Machine-learning estimates:

We ran ML-r2SCAN+rVV10 on Nb0.55Zr0.45O2.27 glass (remark: a learned potential made the glass) and found that its Young's modulus of elasticity is 98 GPa. When amorphous Ni55Hf25N7Co13 is calculated with ML-r²SCAN (remark: a learned potential made the glass; the modulus is about 15% above a fully relaxed glass's), the Young's modulus of elasticity is 127 GPa.